Q: What does ML-r2SCAN with HSE06 band edges give for RhSb on AlGaN2(10-10) (remark: this method failed a lab check)?
A: The electron barrier is 2.13 eV.

Q: What does ML-r2SCAN with HSE06 band edges give for a Nb₃Ir/GaAs (100) stack (remark: this method failed a lab check)?
A: The electron barrier is 0.58 eV.

Task: estimate the ML-r2SCAN with HSE06 band edges result for a TiSb/6H-SiC (000-1) stack (remark: this method failed a lab check).
Answer: electron barrier 0.88 eV

Q: What does ML-r2SCAN with HSE06 band edges give for an AuZn/ZnO (10-10) stack (remark: this method failed a lab check)?
A: The electron barrier is 0.05 eV.

Task: estimate the ML-r2SCAN with HSE06 band edges result for a PtBi/AlGaSb₂ (110) stack (remark: this method failed a lab check).
Answer: electron barrier 0.53 eV

Q: What does ML-r2SCAN with HSE06 band edges give for Ti4P3 on ZnO(000-1) (remark: this method failed a lab check)?
A: The electron barrier is 0.10 eV.

Task: estimate the ML-r2SCAN with HSE06 band edges result for a HfNi₂Si₂/ZnS (001) stack (remark: this method failed a lab check).
Answer: electron barrier 1.29 eV

Q: What does ML-r2SCAN with HSE06 band edges give for a Pd₂Si/AlGaN₂ (0001) stack (remark: this method failed a lab check)?
A: The electron barrier is 1.95 eV.